Estimates, from a fitted model

# ML-estimated elastic constant C11 [gigapascals]; ML-estimated Young's modulus [GPa]; ML-estimated average atomic volume [Å³]; ML-estimated shear modulus [GPa]
Li0.9Cs0.1O, 120, 95, 10.09, 37.6
Br6Rb2Se (space group Fm-3m), 22, 19.9, 32.3, 7.8
Lu0.04Tb0.96, 69, 57, 31.8, 22.8
Er2S7Zr2, 130, 100, 21.5, 40.1
GaMnY2, 100, 89, 22.7, 35.0
Ni3O, 260, 173, 10.09, 65
As7Mo3, 260, 220, 17.06, 90
O7Sb2Ti2 (space group Fd-3m), 170, 145, 12.75, 59
Ge12Mo, 150, 141, 18.51, 57
Fe0.52Mn0.48, 180, 207, 12.00, 80
Ag3Bi3Br22Cs6Ge2, 36, 21.7, 35.5, 8.3
Bi3Yb, 73, 48.0, 29.8, 17.5
F13NTe3Ti, 33, 28.2, 15.95, 11.4
AlSe4V, 47, 33.6, 24.3, 13.5
BeW3O10, 150, 111, 13.47, 42.9
TlFeF3, 120, 71, 14.77, 28.4
C6Sc, 672, 279, 9.29, 115
Li2.4Ge0.6Sn0.2Ag0.8, 75, 69, 16.13, 28.1
CaMgC2O2.4S3.6, 65, 41.8, 18.59, 16.1
Hf3TiO8, 310, 246, 11.31, 95
Hf0.981B1.84C0.16, 557, 507, 9.91, 229
Mo3Sb5.8Te1.2, 180, 151, 22.5, 61
CoCrPt, 300, 268, 13.02, 105
AgGeMg2, 110, 84, 19.04, 33.1